Estimates, from a fitted model

ML-estimated Young's modulus [GPa]
Ag6 Br1 O5 P1 = 42.7
Fe1.22Ni2.78 = 209
VC0.528Sn0.352 (Fm-3m) = 205
Ca1.2Y0.22F1.8 = 76
C1 Nb2 Pb1 = 183
Ti0.6435Hf0.0065Ta0.11V0.24C = 469
Mn6Sn7Ni16 = 123
Al0.4Pt0.4Co6.32W0.88 = 257
NdFe5.95Pt6.05 = 181
Fe3.07Ge0.93N0.95 = 225
Fe1 Ni2 Sn1 = 112
Ti0.9Sn0.1S0.98 = 159
I0.4Al0.6 = 31.4
Co5.67Nb7.33 = 229
N1 Sn1 Ta2 = 192
Ge2 Mg4 O11 Te1 = 186